A fitted model's guesses for possibly hypothetical materials (not first-principles results)

Within ML-r²SCAN, PtRh$_2$Sr (space group R$\bar{3}$m) is found to have a ΔE$_f$ of -0.37 eV/atom.
Within ML-LDA, Na8Hf7N12 (space group C2/m) is found to have a ΔE$_f$ of -1.34 eV/atom.
Within ML-r²SCAN, ScCdCu4 (space group R3m) is found to have a ΔE$_f$ of -0.18 eV/atom.
CsNaThF6 (space group P-3) was studied in ML-r²SCAN, where its ΔE$_f$ equals -3.83 eV/atom.
Within ML-r²SCAN, MnH₂₃C₃₁N₉O₁₂ (space group C2/c, #15) is found to have a ΔE$_f$ of -0.27 eV/atom.
Within ML-r²SCAN, La2Fe5O10 (space group C2/m) is found to have a ΔE$_f$ of -2.27 eV/atom.
Within ML-HSE06, Ta2Ru4ZnSn (space group P4/mmm) is found to have a ΔE$_f$ of -0.54 eV/atom.
Within ML-r²SCAN+rVV10, SrTi14Ni14Sn8 (space group C2/m) is found to have a ΔE$_f$ of -0.48 eV/atom.
YTm$_3$N$_2$ (space group C2/m) was studied in ML-r²SCAN+rVV10, where its ΔE$_f$ equals -1.38 eV/atom.
ZnHfC (space group P$\bar{6}$2m) was studied in ML-r²SCAN, where its ΔE$_f$ equals -0.52 eV/atom.
Pt$_3$Ag$_2$Li (space group Pmmn) was studied in ML-r²SCAN, where its ΔE$_f$ equals -0.23 eV/atom.
Al$_2$Nb$_{12}$Mn$_3$Ti$_4$Ge (space group I$\bar{4}$m2) was studied in ML-r²SCAN, where its ΔE$_f$ equals -0.14 eV/atom.
Within ML-r²SCAN, Nb18FeReMo2W2 (space group Cmc21) is found to have a ΔE$_f$ of -0.04 eV/atom.
Within ML-r²SCAN, BaCaP$_4$Ir$_2$Ru$_2$ (space group I$\bar{4}$m2) is found to have a ΔE$_f$ of -1.01 eV/atom.
Within ML-r²SCAN+rVV10, CaP2O6N2H6 (space group P-3) is found to have a ΔE$_f$ of -1.65 eV/atom.
Within ML-r²SCAN+rVV10, CdIn$_3$Sb$_8$ (space group Cmc2$_1$) is found to have a ΔE$_f$ of -0.03 eV/atom.
Pd$_6$Sn$_9$OTe$_2$ (space group P1) was studied in ML-r²SCAN, where its ΔE$_f$ equals -0.42 eV/atom.
Nb$_4$H$_{12}$RuC$_{16}$N$_4$ (space group C2/c) was studied in ML-r²SCAN+rVV10, where its ΔE$_f$ equals -0.17 eV/atom.
Within ML-r²SCAN, SiAgHg (space group P1) is found to have a ΔE$_f$ of 0.14 eV/atom.
Al$_8$Ni$_9$Ba$_2$ (space group R$\bar{3}$m) was studied in ML-r²SCAN, where its ΔE$_f$ equals -0.43 eV/atom.
MoSn$_{15}$Ni$_{16}$O$_{48}$ (space group R3) was studied in ML-r²SCAN+U, where its ΔE$_f$ equals -1.65 eV/atom.
Within ML-r²SCAN, In$_3$MgY$_6$ (space group P2$_1$/m) is found to have a ΔE$_f$ of -0.39 eV/atom.
SnGaCoSrCaO$_3$ (space group P4/nmm) was studied in ML-PBEsol, where its ΔE$_f$ equals -1.85 eV/atom.
Within ML-r²SCAN, AlS2Pd (space group P4/nmm) is found to have a ΔE$_f$ of -0.76 eV/atom.
Within ML-r²SCAN, Pb$_3$Ni$_{12}$Ge (space group P4/mmm) is found to have a ΔE$_f$ of 0.05 eV/atom.
Within ML-r²SCAN+rVV10, MgBaSb$_2$ (space group P4/nmm) is found to have a ΔE$_f$ of -0.93 eV/atom.
Ba$_8$Ga$_4$Si$_3$PPt$_4$ (space group P$\bar{4}$3m) was studied in ML-r²SCAN+rVV10, where its ΔE$_f$ equals -0.81 eV/atom.
Within ML-r²SCAN, HfCaN$_2$ (space group P6$_3$/mmc) is found to have a ΔE$_f$ of -1.80 eV/atom.
Within ML-r²SCAN, Pt$_6$Ni$_5$Re (space group Cmmm) is found to have a ΔE$_f$ of -0.11 eV/atom.
Within ML-r²SCAN+rVV10, Cr8FeSi3 (space group P-3m1) is found to have a ΔE$_f$ of -0.13 eV/atom.
Ba$_3$Sb$_2$Se$_2$S$_7$ (space group P2$_1$/c) was studied in ML-r²SCAN+rVV10, where its ΔE$_f$ equals -1.29 eV/atom.
Ca4Zn2Cu4Ag3Ge4 (space group P4mm) was studied in ML-r²SCAN, where its ΔE$_f$ equals -0.34 eV/atom.